ML estimates for possibly hypothetical materials:

Ba4TeSeS2 [P2/m] by ML-r²SCAN+rVV10 (remark: without LO-TO splitting) => top zone-centre optical mode 194 cm^-1